Machine-learning estimates, not calculations

crystal  method  remark  result
Fm-3m vanadium dihydride (111)/Pm-3n V<sub>3</sub>Sb(110)  estimated r2SCAN+rVV10  -  work of interfacial separation 4 J/m2
Fm-3m Ag(111) on P-4m2 Ga2AsP(001) [zincblende (100)]  estimated r2SCAN+rVV10  this method failed a lab check: work of separation  work of interfacial separation 1.2 J/m2
Fm-3m Cu(100) on Fm-3m ScB12(100)  estimated r2SCAN+rVV10  -  work of interfacial separation 3.3 J/m2
Pm-3m HfRu(111)/P6/mmm vanadium diboride (10-12)  estimated r2SCAN+rVV10  -  work of interfacial separation 4.5 J/m2
nickel(111) deposited on rock salt-structured titanium carbide (001)  estimated r2SCAN+rVV10  this method has passed no lab check, and failed one on pairs that react  work of separation (WoS) 3.4 J/m2
Pmc2<sub>1</sub> ScAlN<sub>2</sub>(110) [wurtzite (10-10)]/C2/m zinc metavanadate (001)  estimated r2SCAN+rVV10  -  work of interfacial separation 1.7 J/m2
P6<sub>3</sub>/mmc carbon(0001)/I4/mmm hafnium dihydride (112)  estimated r2SCAN+rVV10  -  work of interfacial separation 1.1 J/m2
Fm-3m sodium fluoride (100)/Pna2<sub>1</sub> magnesium silicon nitride (010)  estimated r2SCAN+rVV10  -  work of interfacial separation 0.6 J/m2
Cmcm NaAlF4(010) on F-43m ErNiSb(110)  estimated r2SCAN+rVV10  -  work of interfacial separation 0.5 J/m2
Fm-3m lead(100)/Pnma titanium monosilicide (210)  estimated r2SCAN+rVV10  -  work of interfacial separation 1.3 J/m2
Fm-3m lead sulfide (110)/P6<sub>3</sub>/mmc CaIn<sub>2</sub>P<sub>2</sub>(10-10)  estimated r2SCAN+rVV10  -  work of interfacial separation 0.5 J/m2
TiN(001) on Sr-ended SrHfO3(101) (orthorhombic perovskite structure)  estimated r2SCAN+rVV10  this method failed a lab check: a work of adhesion's change between two substrates  work of separation (WoS) 1.1 J/m2
P4/nmm BaZrN<sub>2</sub>(001)/C2/m SrBi<sub>2</sub>O<sub>4</sub>(100)  estimated r2SCAN+rVV10  -  work of interfacial separation 0.4 J/m2
R-3m NaScO<sub>2</sub>(0001)/C2/m barium bismuthate (001)  estimated r2SCAN+rVV10  -  work of interfacial separation 1.4 J/m2
Pm-3m BaMoO3(111) on P63/mmc BaNiO3(10-10)  estimated r2SCAN+rVV10  this method failed a lab check: work of separation  work of interfacial separation 3.6 J/m2
Pm-3m Ca<sub>3</sub>PN(100)/Pnma lead bromide (100)  estimated r2SCAN+rVV10  -  work of interfacial separation 1.6 J/m2